Source of all values: a machine-learned model estimating the named method's output, not calculations or measurements. Some random noise has been added.

Question: For Fe on Si's site next to Zn on Zr's site in ZrSiO4 (I41/amd), what is the binding energy (positive if they attract) (between neutral defects) in ML-estimated DFT-HSE06? Answer: 2.3 eV.
Here the interfacial dopant segregation energy for the Sn_Si substitutional defect where PtGe meets Si(111) (remark: an idealized interface) is given by ML-estimated DFT-r2SCAN as -0.31 eV.
Going by ML-estimated DFT-r2SCAN, the solute segregation energy (energy with the dopant at its preferred interface site less that with it in the semiconductor) for N substituting for Si located at the Si(100)/Ti boundary (remark: an idealized interface) should be about -3.16 eV.
Based on ML-estimated DFT-HSE06, the binding energy (positive if they attract) (between neutral defects) for substitutional chlorine on the arsenic site complexed with the niobium interstitial in zinc-blende AlAs (#216) is estimated at 0.8 eV.
The binding energy (positive if they attract) (between neutral defects) that ML-estimated DFT-HSE06 assigns to a substitutional Ru impurity at the Ce site paired with a substitutional Te impurity at the O site in fluorite CeO2 is 4.7 eV.
Estimated interfacial segregation energy (energy at the preferred interface site, taking the semiconductor interior as zero) for Bi on a host lattice site located at the Ge(111)/ScIr2 boundary (remark: an idealized interface) (ML-estimated DFT-r2SCAN): about -1.2 eV.
The ML-estimated DFT-HSE06 value of the trapping energy (energy released when the neutral cluster binds one more neutral interstitial) for the defect in germanium made by adding an interstitial S atom to a single Bi4V defect is 0.63 eV.
